Calculated results with some random noise added

## alpha-Al₂O₃ [#167], N_O-Zr_Al pair
approximate HSE06 results
(2−/−) thermodynamic transition level above the valence band edge: 8.31 eV